# Machine-learning estimates (not simulated directly)

ML-DFT (r2SCAN) run on tetragonal ordered Ba₀.₅Ca₂.₅NiAgRhN₃ in P4̄m2 finished: unscreened intraband plasma energy = 3.29 eV
ML-r2SCAN+rVV10 run on HfSe in P4/nmm finished: unscreened intraband plasma energy = 3.48 eV
ML-DFT (r2SCAN) run on monoclinic Zr₂AgGa₂ in C2/m finished: unscreened intraband plasma energy = 3.02 eV
ML-DFT (r2SCAN) run on CaZnBi2 in I4/mmm finished: unscreened intraband plasma energy = 4.49 eV
ML-DFT (r2SCAN) run on Nb4PPd6Pt6N in R-3m finished: unscreened intraband plasma energy = 2.84 eV
ML-DFT (r2SCAN) run on triclinic Zr₅Al₄Zn₂Ga₆Au₃ in P1 finished: unscreened intraband plasma energy = 3.17 eV
ML-DFT (r2SCAN) run on cubic Rh₂HfSi in Fm3̄m finished: unscreened intraband plasma energy = 4.32 eV
ML-DFT (r2SCAN) run on orthorhombic Pt₂ZnSi in Amm2 finished: unscreened intraband plasma energy = 5.32 eV